Rough figures, taken from calculations and perturbed at random

approximate HSE06 predicts that Sc on Hf's site next to Sn on Hf's site in monoclinic HfO2 [P21/c] has a ε(-1/-3) − E_V of 4.8 eV.